Estimated by a model fitted to DFT

{"compound": "L12 CuAu₃(110)/tetragonal Pt₃Ge(112)", "method": "surrogate r2SCAN+rVV10", "work of separation [J/m2]": 2.9}
{"compound": "bcc Li(100)/rhombohedral NaYS₂(10-14)", "method": "surrogate r2SCAN+rVV10", "remark": "this method failed a lab check: work of separation", "work of separation [J/m2]": 0.67}
{"compound": "tetragonal CoPt(101)/tetragonal CuInS₂(101)", "method": "surrogate r2SCAN+rVV10", "remark": "this method failed a lab check: work of separation", "work of separation [J/m2]": 1.81}
{"compound": "K(110) on NbC(001) (rock salt structure)", "method": "surrogate r2SCAN+rVV10", "remark": "this method has passed no lab check, and failed one on pairs that react", "work of separation [J/m2]": 0.74}
{"compound": "tetragonal WSi₂(110)/CrB-type TaB(010)", "method": "surrogate r2SCAN+rVV10", "work of separation [J/m2]": 5.08}
{"compound": "B-terminated aluminium diboride-type ScB₂(0001) covered by Au(001)", "method": "surrogate r2SCAN+rVV10", "remark": "this method has passed no lab check, and failed one on pairs that react", "work of separation [J/m2]": 3.07}
{"compound": "monoclinic NbAs₂(10-1)/tetragonal TaAs(001)", "method": "surrogate r2SCAN+rVV10", "work of separation [J/m2]": 3.14}
{"compound": "kesterite Cu₂ZnSnS₄(001)/tetragonal SrO₂(001)", "method": "surrogate r2SCAN+rVV10", "work of separation [J/m2]": 0.52}
{"compound": "monoclinic TaSe₃(10-2)/tetragonal Ti₂N(110)", "method": "surrogate r2SCAN+rVV10", "work of separation [J/m2]": 3.18}
{"compound": "face-centered cubic Ni(100)/C49 ZrSi₂(010)", "method": "surrogate r2SCAN+rVV10", "work of separation [J/m2]": 5.02}
{"compound": "tetragonal BaSe₃(100)/rhombohedral KYS₂(10-11)", "method": "surrogate r2SCAN+rVV10", "work of separation [J/m2]": 0.79}
{"compound": "hexagonal Tm(0001)/fcc Pt(110)", "method": "surrogate r2SCAN+rVV10", "work of separation [J/m2]": 5.75}